Q: What does an ML model of the study of a defect (r2SCAN, against HSE06's band edges) give for silicon incorporated on the scandium sublattice in Nb3Sc11O24 (space group P1, triclinic) (remark: further charges may be stable)?
A: The defect formation energy E_f (EF at midgap, most favorable chemical potentials) is -0.22 eV.

Task: estimate the ML-r2SCAN with HSE06 band edges result for Ba on Sr's site in Sr2Ti2Si2B2O13 (space group C2/c) (in the growth that favours it most) (remark: further charges may be stable).
Answer: defect formation energy E^f for a mid-gap Fermi level 0.17 eV

Q: What does an ML model of the study of a defect (r2SCAN+rVV10, against HSE06's band edges) give for Mn on Ca's site in CaMgBiF (space group P4/nmm) (remark: further charges may be stable)?
A: The defect formation energy E_f (EF at midgap, most favorable chemical potentials) is 0.86 eV.

Q: What does an ML model of the study of a defect (r2SCAN+rVV10, against HSE06's band edges) give for interstitial F in Sn3WO6 (space group C2/c) (remark: further charges may be stable)?
A: The defect formation energy E_f (EF at midgap, most favorable chemical potentials) is 0.85 eV.

Task: estimate the ML-r2SCAN with HSE06 band edges result for interstitial oxygen in barium zinc diphosphate (BaZnP2O7) (space group P-1, triclinic) (under the most favorable growth conditions for the defect) (remark: further charges may be stable).
Answer: defect formation energy E^f for a mid-gap Fermi level 2.45 eV

Task: estimate the ML-r2SCAN with HSE06 band edges result for Tb on Bi's site in Ca3BiN (space group Pm-3m) (in the growth that favours it most) (remark: further charges may be stable).
Answer: defect formation energy E^f for a mid-gap Fermi level 2.75 eV

Q: What does an ML model of the study of a defect (r2SCAN, against HSE06's band edges) give for a fluorine interstitial in GaZn2O2N (space group Cmc2_1, orthorhombic) (remark: further charges may be stable)?
A: The defect formation energy E_f (EF at midgap, most favorable chemical potentials) is 3.48 eV.

Q: What does ML-r2SCAN with HSE06 band edges give for a sulfur-site vacancy in SnSrS2 (space group C2/c, monoclinic) (under the most favorable growth conditions for the defect) (remark: further charges may be stable)?
A: The defect formation energy E^f for a mid-gap Fermi level is 1.67 eV.